crystal & symmetry & functional & CBM effective mass [m₀] \\
\hline
Tl2HoGaBr4 & P2/m & ML-r²SCAN+rVV10 & 0.46 \\
WB31N32 & C2 & ML-r²SCAN+rVV10 & 3.3 \\
CsSe & P-6m2 & ML-r²SCAN+rVV10 & 0.46 \\
Fr2KCuF6 & I4/mmm & ML-DFT-r2SCAN & 8.4 \\